Approximate values: calculated results with some random noise added.

Within the approximate DFT (r2SCAN) approximation, the upper-bound estimate of the three-dimensional migration energy barrier for bromine diffusing interstitially in β-Ga2O3 (q = +1) takes the value 2.26 eV.
Q: What is the approximate DFT (r2SCAN) upper bound to the energy barrier for 2D migration in the (1 0 0) plane for vacancy-mediated lanthanum diffusion on the hafnium sublattice in monoclinic HfO2 (q = -5)? A: 4.1 eV.
Question: For zirconium diffusing interstitially in θ-Al2O3 (q = +4) (remark: r2SCAN's barrier changed by +0.51 eV from the smaller supercell to the larger, so it may not be converged in the cell's size; In r2SCAN a form with the displaced host atom further from the guest, or the host further rearranged, lies up to 0.3 eV below the lowest compact form), what is the upper bound to the energy barrier for 2D migration in the (1 0 0) plane in approximate DFT (r2SCAN)? Answer: about 2.9 eV.
Approximate DFT (r2SCAN) predicts the upper bound to the energy barrier for 2D migration in the (0 1 0) plane for phosphorus diffusing interstitially in polar orthorhombic HfO2 (q = -1) to be 1.26 eV.
What does approximate DFT (r2SCAN) give for the upper-bound estimate of the three-dimensional migration energy barrier of Mn migration by the interstitial mechanism in HfZrO4 (Pc, ordered ferroelectric, charge +3, unpaired electrons: 4)? 3.2 eV.
The table lists the approximate DFT (r2SCAN) upper-bound estimate of the three-dimensional migration energy barrier for gallium diffusing interstitially in ordered ferroelectric Hf0.5Zr0.5O2 (q = +3) as about 3.36 eV.
Here the upper-bound estimate of the three-dimensional migration energy barrier for iron diffusing interstitially in wurtzite ZnO (q = +3, unpaired electrons: 5) (remark: In r2SCAN a form with the displaced host atom further from the guest, or the host further rearranged, lies up to 0.3 eV below the lowest compact form) is given by approximate DFT (r2SCAN) as about 1.17 eV.
In the approximate DFT (r2SCAN) description of cobalt diffusing interstitially in ordered ferroelectric Hf0.5Zr0.5O2 (q = +3) (remark: At the highest saddle the closed shell isn't the lowest electronic state; If the spin changes on the way, to 2 unpaired electrons, the barrier in r2SCAN in the smaller cell could be as low as 3.18 eV; If the spin changes on the way, to 4 unpaired electrons, the barrier in r2SCAN could be as low as 2.86 eV; If the spin changes on the way, to 4 unpaired electrons, the barrier in HSE06 could be as low as 2.88 eV), the upper bound to the energy barrier for 2D migration in the (0 1 0) plane is 4.0 eV.
For a system consisting of Ti migration by the vacancy mechanism in TaN (P-6m2, WC-type, on Ta's site, paired with a vacancy of Ta), the approximate DFT (r2SCAN) upper-bound estimate of the three-dimensional migration energy barrier is 4.14 eV.
We report the approximate DFT (r2SCAN) upper bound to the energy barrier for 2D migration in the (0 1 0) plane for tantalum diffusing interstitially in ordered ferroelectric Hf0.5Zr0.5O2 (q = +2, unpaired electrons: 1) as 2.5 eV.
The upper-bound estimate of the three-dimensional migration energy barrier obtained with approximate DFT (r2SCAN) for gallium diffusing interstitially in 4H-SiC (q = +3) is about 2.6 eV.
The approximate DFT (r2SCAN) value of the upper-bound estimate of the three-dimensional migration energy barrier for vacancy-mediated scandium diffusion on the aluminum sublattice in θ-Al2O3 (q = -3) is about 3.23 eV.
For calcium diffusing interstitially in wurtzite BeO (q = +2) (remark: r2SCAN's barrier changed by +0.30 eV from the smaller supercell to the larger, so it may not be converged in the cell's size), approximate DFT (r2SCAN) gives the upper-bound estimate of the three-dimensional migration energy barrier as 1.95 eV.
In approximate DFT (r2SCAN), the upper-bound estimate of the three-dimensional migration energy barrier associated with Co migration by the interstitial mechanism in YF3 (Pnma, orthorhombic, charge 0, unpaired electrons: 1) is 0.6 eV.
This section concerns nitrogen diffusing interstitially in θ-Al2O3 (q = -3), whose upper-bound estimate of the three-dimensional migration energy barrier in approximate DFT (r2SCAN) is about 3.53 eV.
For nitrogen diffusing interstitially in monoclinic HfO2 (q = -3) (remark: The r2SCAN search in 96 sites also met a path whose top is at only about 1.3 eV), the approximate DFT (r2SCAN) upper-bound estimate of the three-dimensional migration energy barrier is about 3.06 eV.
With the approximate DFT (r2SCAN) functional, the upper-bound estimate of the three-dimensional migration energy barrier for palladium diffusing interstitially in rutile GeO2 (q = 0) works out to about 0.98 eV.
Checked the approximate DFT (r2SCAN) upper-bound estimate of the three-dimensional migration energy barrier for oxygen diffusing interstitially in ordered zinc-blende In0.5Ga0.5As (q = 0) and got about 2.27 eV.
